All values below are estimates from a machine-learned model of what the named method would give, not calculations or measurements. Some random noise has been added.

Question: For a pair made of a tantalum atom occupying a nitrogen lattice site and a sulfur atom occupying an oxygen lattice site in disilicon dinitride oxide (No. 36), what is the binding energy (positive if they attract) (between neutral defects) in surrogate HSE06? Answer: 0.75 eV.
This section concerns an interstitial H atom complexed with an interstitial Mo atom in Si, whose binding energy for neutral defects (positive if bound) in surrogate HSE06 is 1.59 eV.
Surrogate HSE06 | Mg on Ge's site next to interstitial Cr in diamond-cubic Ge (Fd-3m) | pairing energy (neutral pair from neutral constituents, positive = bound) | 1.89 eV
In the case of Sb on Ge(110) with Se occupying one Ge site at the interface (remark: an idealized interface), the segregation energy (negative when the best interface site is more stable than a site inside the semiconductor) from surrogate r2SCAN is about -1.46 eV.
Note that the surrogate r2SCAN+rVV10 relaxed work of separation (impurity left on the energetically preferred surface) for an interface holding 4.8 Cl atoms per square nanometre between Sb(0001) and NaCl(001) (remark: this method failed a lab check: a work of adhesion's change between two substrates) is about 0.3 J/m².
Evaluating the pair binding energy for neutral defects (positive = bound) for a lithium-on-calcium substitution adjacent to a bismuth-on-fluorine substitution in fluorite CaF₂ with surrogate HSE06 gives 4.5 eV.
For the HfC/SiGe(001) heterointerface hosting Al on the Si sublattice (remark: an idealized interface), surrogate r2SCAN gives the segregation energy (final minus initial energy as the dopant leaves the semiconductor interior for the best interface site) as -1.1 eV.
Entry for H on O's site next to Pd on La's site in hexagonal La2O3 (P-3m1): surrogate HSE06 binding energy (positive if they attract) (between neutral defects) = 0.8 eV.
The binding energy (neutral pair from neutral constituents, energy released on pairing) obtained with surrogate HSE06 for H on O's site next to interstitial H in wurtzite BeO (P63mc) is about 3.4 eV.
For baddeleyite-type HfO2(-111) covered first with Ti impurities at 1.3e15 cm⁻² and then with Nb(110) (remark: this method failed a lab check: a work of adhesion's change between two substrates), the relaxed adhesion energy (work per area to split the interface, minimized over which surface keeps the impurity) expected from surrogate r2SCAN+rVV10 is 2.57 J/m².
Note on an overlayer of Sc(0001) on bixbyite-type In2O3(110) with 4.8e14 C atoms per square centimetre at the buried interface (remark: this method failed a lab check: a work of adhesion's change between two substrates): relaxed work of separation (impurity left on the energetically preferred surface) with surrogate r2SCAN+rVV10 is 5.7 J/m².
Turning to P occupying one Si site at the boundary between Si(110) and a film of HfOs (remark: an idealized interface), the surrogate r2SCAN interface segregation energy amounts to -1.4 eV.
Going by surrogate HSE06, the binding energy (positive if they attract) (between neutral defects) for a complex of Li incorporated on the Hf sublattice and Mg incorporated on the Hf sublattice in monoclinic hafnium dioxide (P21/c, monoclinic) should be 0.27 eV.
We consider a single Li interstitial attached to a monovacancy with two Be substituted in its first shell in germanium (remark: all defects neutral), for which the surrogate HSE06 incremental interstitial binding energy is about 1.7 eV.
Density functional theory with surrogate r2SCAN+rVV10 puts the relaxed film-substrate work of separation for tungsten carbide-type TaN(10-10) covered first with H at 1.00 monolayer coverage and then with In(101) (remark: this method has passed no lab check, and failed one on pairs that react) at about 0.3 J/m².
